# Machine-learning estimates for known or invented materials

| Compound | Symmetry | Functional | Work function [eV] |
|---|---|---|---|
| Zr₄CoP(001) | P4/mcc, No. 124 | ML-r2SCAN | 4.0 |